Surrogate-model predictions

According to ML-predicted r2SCAN+rVV10, CsCl-type TbZn(110) on hexagonal GaN(10-10) (remark: this method failed a lab check: work of separation) has a work of separation W_sep of 2.22 J m-2. According to ML-predicted r2SCAN+rVV10, trigonal Ge2Sb2Te5(0001) on hexagonal MoTe2(0001) has a work of separation W_sep of 0.26 J m-2. According to ML-predicted r2SCAN+rVV10, the Rh(111)–TaN-terminated ε-Fe2N-type Ta2N(10−11) interface (remark: this method has passed no lab check, and failed one on pairs that react) has a work of separation W_sep of 3.96 J m-2. According to ML-predicted r2SCAN+rVV10, P42/mnm TaO2(110) on Fm-3m Au(100) has a work of separation W_sep of 1.41 J m-2.